These calculated values have been blurred a little, so none is exact.

Approximate DFT-HSE06 predicts the highest TS energy among impurity hops for N-vacancy-assisted migration of N-site C in orthorhombic Si2N2O (Cmc21, orthorhombic, neutral charge state) to be about 4.19 eV.
In this work, the metastable (-4/-5) thermodynamic transition level above the valence band edge for the C–P complex (C(Si)–P(Si)) in beta-Si3N4 (remark: C_Si–P_Si(-5) can rearrange into a lower defect; C_Si–P_Si(-5) has rearranged away from the named sites; the host may rearrange around C_Si–P_Si(-5); C_Si–P_Si(-5) may not be converged; some electrons of C_Si–P_Si(-5) may be the host's own) at the approximate DFT-r2SCAN level is about 3.93 eV.
The approximate DFT-r2SCAN number for the partition energy in AlAs relative to GaAs of Si incorporated on Al or Ga sites at the AlAs/GaAs(001) heterojunction interface (impurity sheet density 1.56×10¹⁴ cm⁻²) is 0.13 eV.
Going by approximate r²SCAN+rVV10 with HSE06 band edges, the valence band lineup (MoTeSe measured from WTeS) for the WTeS/MoTeSe vdW heterojunction (remark: this method failed a lab check: barrier for holes) should be about -0.02 eV.
Within approximate DFT-HSE06, the pairing energy (neutral defects, positive if bound) for the B–C complex (B(Al)–C(N)) in w-AlN comes to 1.04 eV.
Note on P63mc InN(10-10) on R-3m NiCl2(0001): conduction band lineup (InN measured from NiCl2) with approximate r²SCAN+rVV10 with HSE06 band edges is about -1.60 eV.
Result for F on O's site next to N on O's site in wurtzite ZnO (P63mc) (remark: F_O–N_O(+5) has rearranged away from the named sites; F_O–N_O(+5) may not be converged), approximate DFT-HSE06 level, (+5/+1) thermodynamic transition level below the conduction band edge: 2.50 eV.
